Q: What does ML-r2SCAN+D3 give for a-Te-Si-Sb (30 at.% Si and 28 at.% Sb, balance Te) (remark: a learned potential made the glass)?
A: The formation energy is 0.1 eV/atom.

Q: What does ML-r2SCAN give for a-SiTaON (33.2 at.% Si, 2.1 at.% Ta, 50.4 at.% O and 14.2 at.% N) (remark: a learned potential made the glass)?
A: The formation energy is -2.4 eV/atom.

Q: What does ML-r2SCAN+D3 give for a-As-S (39 at.% S, balance As) (remark: a learned potential made the glass)?
A: The formation energy is 0.0 eV/atom.

Task: estimate the ML-r2SCAN result for a-SiAlTaON (27.5 at.% Si, 7.9 at.% Al, 2.3 at.% Ta, 41.7 at.% O and 20.6 at.% N) (remark: a learned potential made the glass).
Answer: formation energy -2.2 eV/atom

Task: estimate the ML-r2SCAN result for amorphous As63Sc37 oxynitride with 18% N (remark: a learned potential made the glass).
Answer: formation energy -2.2 eV/atom

Q: What does ML-r2SCAN give for amorphous silicon tantalum scandium oxide (Si0.5Ta0.44Sc0.06O2.19) (remark: a learned potential made the glass)?
A: The formation energy is -3.0 eV/atom.

Q: What does ML-r2SCAN+D3 give for a-Se-Sb-Ge-S (13 at.% Sb, 10 at.% Ge and 7 at.% S, balance Se) (remark: a learned potential made the glass)?
A: The formation energy is -0.1 eV/atom.

Q: What does ML-r2SCAN+D3 give for a-Se-S-Ga-As (32 at.% S, 16 at.% Ga and 5 at.% As, balance Se) (remark: a learned potential made the glass)?
A: The formation energy is -0.2 eV/atom.

Task: estimate the ML-r2SCAN result for amorphous Al52Se48 oxide (remark: a learned potential made the glass).
Answer: formation energy -2.3 eV/atom

Task: estimate the ML-r2SCAN+D3 result for amorphous Sb39S61 (remark: a learned potential made the glass).
Answer: formation energy -0.2 eV/atom

Q: What does ML-r2SCAN+D3 give for a-Te-Se-Ga (28 at.% Se and 12 at.% Ga, balance Te) (remark: a learned potential made the glass)?
A: The formation energy is -0.1 eV/atom.

Task: estimate the ML-r2SCAN result for amorphous C70Sc18Al7Ti5 oxide (remark: a learned potential made the glass).
Answer: formation energy -2.7 eV/atom